A fitted model's guesses for materials that may not exist (not calculations).

Crystal, Space group, Case, Functional, Migration barrier Em [eV]
Ba₃Ir₂Ga₃, Cmcm, "vacancy-mediated Ga self-diffusion, path: the easiest", ML-r²SCAN on a learned potential's paths, 1.53
C15H16O2S2, P-1, "C migration by the interstitial mechanism, charge: 2, path: the easiest", ML-HSE06 on a learned potential's paths, 0.78
Ca₆Zn₁₆Pd, Im3̄m, "Zn diffusing interstitially, path: the easiest", ML-r²SCAN on a learned potential's paths, 0.21
Nb₄GaSiB₄, P6̄, "vacancy-mediated B self-diffusion, path: the easiest", ML-r²SCAN on a learned potential's paths, 1.83
Mg₂ZnS₃, Cc, "Zn diffusing interstitially, ion charge: 2, path: the easiest", ML-r²SCAN+rVV10 on a learned potential's paths, 0.68
Bi₂Se₂S, R3̄m, "vacancy-mediated Bi self-diffusion, ion charge: 3, path: the easiest", ML-HSE06 on a learned potential's paths, 1.26
Ti₉Al₂Zn₄In₆, Cmmm, "vacancy-mediated Ti self-diffusion, path: the easiest", ML-r²SCAN on a learned potential's paths, 1.38
Sc5PtS4, I4/m, "S migration by the interstitial mechanism, path: the easiest", ML-r²SCAN on a learned potential's paths, 1.00
PbHf₂₄Si₇O₆₄, P4̄2m, "vacancy-mediated O self-diffusion, ion charge: -2, path: the easiest", ML-r²SCAN on a learned potential's paths, 0.73
Ti₃₇S₄₀, P6̄m2, "S diffusing interstitially, path: the easiest", ML-r²SCAN+rVV10 on a learned potential's paths, 1.90
Sr₃Au₂, R3̄, "Sr diffusing interstitially, path: the easiest", ML-r²SCAN on a learned potential's paths, 0.26
PbHfO₄, Cmmm, "vacancy-mediated Hf self-diffusion, ion charge: 2, path: the easiest", ML-r²SCAN on a learned potential's paths, 2.91